Machine-learning estimates, not calculations

Calculations on chalcopyrite MgGeAs₂ (001) on top of orthorhombic Ba₂PdF₆ (100) with estimated r2SCAN+rVV10 yield an interfacial work of separation of 1.33 J/m².
Calculations on scheelite-type ZrGeO₄ (112) on top of tetragonal BaS₃ (100) with estimated r2SCAN+rVV10 yield an interfacial work of separation of 0.69 J/m².